Machine-learning estimates for materials that may not exist:

ML-r²SCAN gives PtPd3Sn4 (Pmma) an ε″ (interband, 3 eV) of 10.9.
ML-r²SCAN gives Hf2Co2Cu intermetallic (#71) a magnon band width of 460 meV.